Surrogate-model predictions for materials that may not exist (not calculations)

ML-DFT (r2SCAN) run on titanium iridium germanide TiIrGe [F4̄3m], (311) slab finished: specific surface energy = 1.7 J/m²